Machine-learning estimates for real and hypothetical materials

Calculations on H(i) in triclinic UV2O10Se in P-1 (under the most favorable growth conditions for the defect) with ML-r²SCAN with HSE06 band edges (remark: further charges may be stable) yield a formation energy with the Fermi level at midgap of -0.18 eV.